{"formula": "Mg₃(BO₄)(OH)₄", "sg": "Pnma", "xc": "ML-r2SCAN+U", "mean electron mass [m_e]": 6.7}
{"formula": "pyrite CuS₂(100)/face-centered cubic Pt(100) junction", "xc": "ML-r2SCAN+rVV10", "remark": "this method failed a lab check", "work of separation [J/m²]": 2.37}